{"formula": "Y2AuZn3", "sg": "Fmmm", "xc": "ML-DFT-r2SCAN", "resistivity times mean free path along worst axis [×10⁻¹⁶ Ω m²]": 17.6}
{"formula": "Sr2Ca3V3Co4Ni8Pd2", "sg": "P-4m2", "xc": "ML-DFT-r2SCAN", "resistivity times mean free path along worst axis [×10⁻¹⁶ Ω m²]": 87}